the tetragonal Ca3BN3 (110)/tetragonal AlGaAs2 (001) [zincblende (100)] heterointerface was studied in ML-r2SCAN+rVV10 with HSE06 band edges, where its band offset VBM(film) − VBM(substrate) equals -0.05 eV.
Within an ML model of a dielectric-dependent hybrid with spin–orbit coupling, SrTiO3/Ba0.5Sr0.5GeO3 grown on CaHfO3(001) (remark: this method failed a lab check) is found to have a band offset VBM(first layer) − VBM(second layer) of 0.05 eV.